Machine-learning estimates, not calculations

Calculations on a complex of one As atom in place of a host Si atom and an extra Na atom between lattice sites at nearest-neighbour separation in diamond cubic Si [Fd-3m] with surrogate HSE06 yield a binding energy with pair and constituents neutral of 0.09 eV.

Calculations on the B_C-I_Si pair in 4H-SiC with surrogate HSE06 (remark: shallow levels aren't counted) yield a transition level for +2/+1 relative to the VBM of 1.72 eV.

Calculations on the first-neighbour pair formed by a single P atom replacing Ga and a single N interstitial in beta-Ga2O3 [C2/m] with estimated HSE06 (remark: shallow levels aren't counted) yield a +3/+1 thermodynamic level (from VBM) of 1.55 eV.

With estimated HSE06, we obtain for the W_Ga-Be_i pair in wurtzite GaN (remark: shallow levels aren't counted) an energy of the +5/+4 transition above the valence band top of 0.47 eV.

With surrogate HSE06, we obtain for a single F atom replacing As as a nearest neighbour of one Cr atom in an interstitial position in zinc-blende GaAs [F-43m] a binding energy (positive if they attract) (Fermi level at the conduction band's bottom) of 1.32 eV.

Calculations on the first-neighbour pair formed by Sb on the C sublattice and a single H interstitial in diamond with surrogate HSE06 yield a charge-neutral pair binding energy of 2.54 eV.

Calculations on an interstitial vanadium atom paired with substitutional K on the Zn site in IGZO [P2/m] (chemically ordered alloy) with ML-predicted HSE06 (remark: shallow levels aren't counted) yield a (0/+) thermodynamic transition level above the valence band edge of 2.83 eV.

With ML-HSE06, we obtain for Ge on the Si site beside F at an O site in hafnon, HfSiO4 (remark: shallow levels aren't counted) a transition level above valence band (+1/-1) of 4.7 eV.

Calculations on migration of interstitial Cu in BAs [F-43m] (zinc-blende, charge -1) with ML-r2SCAN yield a migration barrier of 1.17 eV.

Calculations on interstitial Li beside a Ti atom occupying a Zr site in monoclinic ZrO2 with surrogate HSE06 (remark: shallow levels aren't counted) yield an energy of the 0/-1 transition above the valence band top of 4.93 eV.

With surrogate HSE06, we obtain for a tantalum atom occupying a silicon site beside cadmium in place of one silicon atom in Si2N2O [Cmc21] a binding energy (positive if they attract) (Cd_Si(-2) + Ta_Si(+1) → Cd_Si–Ta_Si(-1)) of 1.74 eV.

With ML-HSE06, we obtain for the 1NN complex of Li substituting for Si with a single O vacancy in α-quartz SiO2 (remark: shallow levels aren't counted) a ε(-1/-2) above the valence band maximum of 5.35 eV.

With surrogate r2SCAN, we obtain for the Fe_Al–V_Al complex in charge state -4 in AlN (wurtzite) a rate-limiting migration barrier of 2.28 eV.

With surrogate HSE06, we obtain for a single Cl interstitial immediately neighbouring an extra H atom between lattice sites in α-Al2O3 a binding energy (attraction positive) for Cl_i(-1) + H_i(+1) → Cl_i–H_i(0) of 1.77 eV.

Calculations on a complex of substitutional antimony on the tungsten sublattice and an extra, interstitial hydrogen atom in tungstenite (WS2) [P63/mmc] with surrogate HSE06 yield a binding energy when E_F lies at the valence band's top of 0.83 eV.

With surrogate HSE06, we obtain for Sn on Al's site next to Ta on La's site in rhombohedral perovskite LaAlO3 (remark: shallow levels aren't counted) a transition level above valence band (-1/-2) of 5.18 eV.

With ML-estimated HSE06, we obtain for one Be atom in an interstitial position as a nearest neighbour of one Fe atom in an interstitial position in hexagonal La2O3 an energy released by the reaction Be_i(0) + Fe_i(-2) → Be_i–Fe_i(-2) of 0.42 eV.

Calculations on sulfur on the oxygen site next to a carbon interstitial in rock-salt MgO with ML-predicted HSE06 yield a binding energy when E_F lies at the valence band's top of -0.36 eV.

With surrogate HSE06, we obtain for a nearest-neighbor pair of W at a Ca site and Sc on the Ca site in fluorite CaF2 an energy lowering upon pairing, Sc_Ca(+1) + W_Ca(+2) → Sc_Ca–W_Ca(+3) of -0.54 eV.

With ML-HSE06, we obtain for In on Hf's site next to a vacancy of Hf in monoclinic HfO2 [P21/c] (remark: shallow levels aren't counted) a ε(-3/-5) referenced to the valence band edge of 2.44 eV.

Calculations on a Ga atom occupying an O site beside a Cd_Be substitution in wurtzite BeO [P63mc] with estimated HSE06 (remark: shallow levels aren't counted) yield a thermodynamic charge transition level (-3/-5) from the valence band of 9.3 eV.

With ML-HSE06, we obtain for a complex of the C-on-O substitution and substitutional Ti on the Zr site at nearest-neighbour separation in HfZrO4 [Pc] (an ordered alloy) a neutral-state association energy of 1.08 eV.

Calculations on Hf substituting for Si beside Bi on the Ge site in zinc-blende SiGe [F-43m] (an ordered alloy) with surrogate HSE06 yield a neutral complex dissociation energy of 0.15 eV.

Calculations on the first-neighbour pair formed by As substituting for Si and the O interstitial in β-Si3N4 with estimated HSE06 (remark: shallow levels aren't counted) yield a thermodynamic 0/-1 level above the valence band of 1.53 eV.